| crystal | theory | remark | electron injection barrier [eV] |
|---|---|---|---|
| W(110) [Im-3m] on rhombohedral Bi2Te3(0001) | ML-r²SCAN+rVV10 with HSE06 band edges | this method failed a lab check | -0.64 |
| orthorhombic Hf3AlN(010) on monoclinic ScAl3N4(010) [wurtzite (11-20)], fit 2 | ML-r²SCAN+rVV10 with HSE06 band edges | this method failed a lab check | 1.97 |
| hexagonal Os(0001) on monoclinic Te2O5(001) | ML-r²SCAN+rVV10 with HSE06 band edges | this method failed a lab check | 0.87 |
| P-6m2 TaN(10-10) on Pnma NdScO3(100), fit 2 | ML-r²SCAN+rVV10 with HSE06 band edges | this method failed a lab check; 4f levels left out | 2.88 |
| Fd-3m LaRu2(100) on F-43m SiGe(110) | ML-r²SCAN+rVV10 with HSE06 band edges | this method failed a lab check | 0.85 |
| hexagonal Pd2Si(0001) on cubic Rb2Se(111) | ML-r²SCAN+rVV10 with HSE06 band edges | this method failed a lab check | 0.80 |
| Fm-3m Cu(100) on Pnma YScO3(001) | ML-r²SCAN+rVV10 with HSE06 band edges | this method failed a lab check | 3.10 |
| hexagonal AlB2(0001) on tetragonal MgF2(100) | ML-r²SCAN+rVV10 with HSE06 band edges | this method failed a lab check | 2.96 |
| R-3m Sb(0001) on Fd-3m MgAl2O4(110) | ML-r²SCAN+rVV10 with HSE06 band edges | this method failed a lab check | 3.63 |
| cubic ZrW2(110) on orthorhombic Sb2S3(100) | ML-r²SCAN+rVV10 with HSE06 band edges | this method failed a lab check | 0.75 |
| cubic LaRu2(110) on monoclinic Cu2SnS3(010) | ML-r²SCAN+rVV10 with HSE06 band edges | this method failed a lab check | -0.07 |
| tetragonal Pd4S(100) on cubic ZnSe(110) | ML-r²SCAN+rVV10 with HSE06 band edges | this method failed a lab check | 1.05 |
| Fm-3m Ag(100) on I-42d AgAlSe2(110) | ML-r²SCAN+rVV10 with HSE06 band edges | this method failed a lab check | 0.88 |
| tetragonal CuAl2(110) on tetragonal Cu2ZnSnS4(001) | ML-r²SCAN+rVV10 with HSE06 band edges | this method failed a lab check | 0.35 |
| rhombohedral LiPb(11-20) on cubic CdSe(110) | ML-r²SCAN+rVV10 with HSE06 band edges | this method failed a lab check | -0.21 |
| hexagonal Ti(0001) on rhombohedral SrCN2(01-12) | ML-r²SCAN+rVV10 with HSE06 band edges | this method failed a lab check | 0.95 |
| hexagonal Ru7B3(10-10) on monoclinic AlNbO4(110) | ML-r²SCAN+rVV10 with HSE06 band edges | this method failed a lab check | 1.35 |
| Fm-3m LaH2(111) on F-43m InP(111)A, fit 2 | ML-r²SCAN+rVV10 with HSE06 band edges | this method failed a lab check | 0.28 |
| cubic RhSi(111) on cubic CdO(100) | ML-r²SCAN+rVV10 with HSE06 band edges | this method failed a lab check | -0.95 |
| hexagonal Co(10-10) on rhombohedral GaF3(0001) | ML-r²SCAN+rVV10 with HSE06 band edges | this method failed a lab check | 2.16 |
| cubic LaS(100) on cubic Bi4Ge3O12(100) | ML-r²SCAN+rVV10 with HSE06 band edges | this method failed a lab check | 1.22 |
| cubic SrPd2(100) on tetragonal ZnF2(110) | ML-r²SCAN+rVV10 with HSE06 band edges | this method failed a lab check | 0.64 |
| hexagonal Re(10-10) on tetragonal ZnIn2Te4(100) | ML-r²SCAN+rVV10 with HSE06 band edges | this method failed a lab check | 0.93 |
| cubic PrMg(110) on cubic GaSb(100) | ML-r²SCAN+rVV10 with HSE06 band edges | this method failed a lab check; 4f levels left out | 0.44 |
| Fm-3m Al(100) on Fd-3m Gd2Sn2O7(110) | ML-r²SCAN+rVV10 with HSE06 band edges | this method failed a lab check; 4f levels left out | 0.89 |
| tetragonal Pd4Se(001) on tetragonal MgSiAs2(101) | ML-r²SCAN+rVV10 with HSE06 band edges | this method failed a lab check | 0.96 |
| Pm-3m ScPt3(100) on Ia-3 In2O3(100) | ML-r²SCAN+rVV10 with HSE06 band edges | this method failed a lab check | -0.31 |
| hexagonal ScB2(0001) on cubic HfO2(110) | ML-r²SCAN+rVV10 with HSE06 band edges | this method failed a lab check | 0.90 |
| I4/mmm In(001) on F-43m TaRuSb(110) | ML-r²SCAN+rVV10 with HSE06 band edges | this method failed a lab check | 0.55 |
| orthorhombic NiGe(001) on cubic Li2Se(110), fit 3 | ML-r²SCAN+rVV10 with HSE06 band edges | this method failed a lab check | 1.61 |
| rhombohedral Ti2O3(0001) on TiO2(101) [P42/mnm] | ML-r²SCAN+rVV10 with HSE06 band edges | this method failed a lab check | 0.36 |
| tetragonal MoSi2(001) on orthorhombic FeAs2(101) | ML-r²SCAN+rVV10 with HSE06 band edges | this method failed a lab check | 0.68 |